| compound | symmetry | system | functional | remark | result |
|---|---|---|---|---|---|
| MgZn₃S₄ | R3c | H interstitial defect (Hᵢ) | ML-DD-RSH-CAM | further charges may be stable | donor level (0/+1) above Ev 2.84 eV |
| non-crystalline Si₀.₈₅Ba₀.₁₅O₀.₃₅₁N₀.₉₉₉ | - | - | ML-r2SCAN+rVV10 | a learned potential made the glass | mass per unit volume 3.43 g/cm3 |
| interface of In₀.₁₂₅Al₀.₈₇₅Sb with MgSe (substrate: InP(110)) | - | - | ML-HSE06 with spin–orbit coupling | this method failed a lab check | CBO (second layer relative to the first layer) 0.07 eV |
| bcc tantalum | - | dilute solid solution of chromium | ML-DFT-r2SCAN | - | ΔH_sol (elemental solute reference) 0.47 eV |
| non-crystalline Ti₃₅As₄₂S₂₃ | - | - | ML-r2SCAN+rVV10 | a learned potential made the glass | Young modulus 69 GPa |
| SrCuSn5 | Cm | - | ML-DFT-r2SCAN | - | ΔHf -0.18 eV/atom |
| InNi₆Rh₃ | Immm | - | ML-DFT-r2SCAN | - | rigidity modulus 84 GPa |
| MoB₂(101̄4) grown on Zn₃Sb₂(101̄1) [P3̄m1] | - | - | ML-r2SCAN+rVV10 | this method failed a lab check | W_sep 1.69 J/m2 |